Learned estimates of DFT results for real and hypothetical materials.

ML-r²SCAN run on Al4Zn15In2Pd12 [#62] finished: plasma energy = 4.42 eV
ML-r²SCAN run on Zr2Al3Si17Pt3 [#127] finished: plasma energy = 2.92 eV